Approximate values from a learned model for known or invented materials (not first-principles results)

Task: estimate the ML-r2SCAN result for orthorhombic IrPdNi2O8 (space group Cmm2).
Answer: mean linear thermal expansion at 300 K 6.0 ppm/K

Task: estimate the ML-r2SCAN with HSE06 band edges result for a Si substitutional on Al in orthorhombic MgAl2O4 (magnesium aluminium oxide) (space group Cmcm) (remark: further charges may be stable).
Answer: transition level above valence band (+1/0) 6.53 eV